Within ML-r²SCAN+rVV10, Al₂O₃(0001) (R3̄c) with an ErAs(100) (Fm3̄m) overlayer (remark: this method failed a lab check) is found to have a work of interfacial separation of 1.36 J/m².